Estimates for ideal, clean interfaces

cubic ZrO2(111) with a cubic ZrIr3(111) overlayer
functional: ML-estimated r2SCAN+rVV10
remark: this method failed a lab check: work of separation
work of separation: 1.54 J/m²

Im-3m Li(110) on P-62m Pd2Si(10-10)
functional: ML-estimated r2SCAN+rVV10
work of separation: 2.38 J/m²

cubic Sr3SnO(100) with an AuCu3-type TmIn3(100) overlayer
functional: ML-estimated r2SCAN+rVV10
work of separation: 1.45 J/m²

cubic GaP(110) with a spinel MgSc2S4(110) overlayer
functional: ML-estimated r2SCAN+rVV10
work of separation: 0.69 J/m²